formula; theory; remark; static dielectric constant
amorphous Ti53Hf44Ge3 oxide; ML-DFT-r2SCAN; a learned potential made the glass; 23.4
amorphous yttrium lanthanum oxide (Y0.85La0.15O1.5); ML-DFT-r2SCAN; a learned potential made the glass; 19.3
amorphous YHfPOx (Y:Hf:P = 66:21:13); ML-DFT-r2SCAN; a learned potential made the glass; 16.6
amorphous Si-Hf-Y-Zr-O-N (cation ratio Si:Hf:Y:Zr = 40:28:18:14, N/(N+O) = 0.49); ML-DFT-r2SCAN; a learned potential made the glass; 16.8